Machine-learning estimates, not calculations

Fm-3m LiBr(100) on P4/nmm NaMgAs(001) | surrogate r2SCAN+rVV10 | work of separation per unit area 0.3 J m-2